Rough figures, taken from calculations and perturbed at random

Within approximate HSE06 hybrid DFT, S on N's site next to a vacancy of N in wurtzite AlN (P63mc) is found to have a pairing energy ((S_N-V_N)[−] formed from S_N[0] + V_N[−], positive means attraction) of 1.79 eV. Within approximate HSE06 hybrid DFT, a magnesium–lanthanum defect pair (Mg_Hf–La_Hf) in ordered Hf0.5Zr0.5O2 (Pc) (atomically ordered alloy) (remark: the host may rearrange around Mg_Hf(0)) is found to have a pairing energy ((La_Hf-Mg_Hf)[−] formed from La_Hf[−] + Mg_Hf[0], positive means attraction) of 1.01 eV. Within approximate HSE06 hybrid DFT, a fluorine–nitrogen defect pair (F_i–N_O) in monoclinic HfO2 (P21/c) (remark: N_O–F_i(+3) can rearrange into a lower defect; the host may rearrange around N_O–F_i(+3); N_O–F_i can rearrange into a lower defect; F_i can rearrange into a lower defect) is found to have a pairing energy ((N_O-F_i)[3+] formed from N_O[4+] + F_i[−], positive means attraction) of 2.12 eV. Within approximate HSE06 hybrid DFT, a nickel–indium defect pair (Ni_i–In_Si) in diamond cubic Si is found to have a pairing energy (p-type limit, E_F = E_v, positive means attraction) of 0.84 eV. A vacancy–beryllium defect pair (V_Ga–Be_Ga) in zinc-blende GaAs was studied in approximate HSE06 hybrid DFT (remark: Be_Ga–v_Ga(0) can rearrange into a lower defect; the host may rearrange around Be_Ga–v_Ga(0); Be_Ga–v_Ga can rearrange into a lower defect; v_Ga can rearrange into a lower defect), where its pairing energy (p-type limit, E_F = E_v, positive means attraction) equals 0.25 eV. A hydrogen–carbon defect pair (H_i–C_B) in c-BN was studied in approximate HSE06 hybrid DFT, where its pairing energy ((C_B-H_i)[+] formed from C_B[+] + H_i[0], positive means attraction) equals 1.79 eV. Within approximate HSE06 hybrid DFT, a hydrogen–aluminum defect pair (H_i–Al_Ge) in diamond-cubic Ge (Fd-3m) is found to have a pairing energy ((Al_Ge-H_i)[0] formed from Al_Ge[−] + H_i[+], positive means attraction) of 0.74 eV. Within approximate HSE06 hybrid DFT, C on P's site next to interstitial H in zinc-blende InP (F-43m) is found to have a pairing energy (neutral defects, positive means attraction) of 2.78 eV. Within approximate HSE06 hybrid DFT, Al on Si's site next to Y on Zr's site in ZrSiO4 (I41/amd) is found to have a pairing energy ((Al_Si-Y_Zr)[−] formed from Al_Si[0] + Y_Zr[−], positive means attraction) of -0.13 eV. A scandium–gallium defect pair (Sc_Zr–Ga_Zr) in m-ZrO2 was studied in approximate HSE06 hybrid DFT, where its pairing energy (E_F = E_v + E_g/2, positive means attraction) equals 0.19 eV.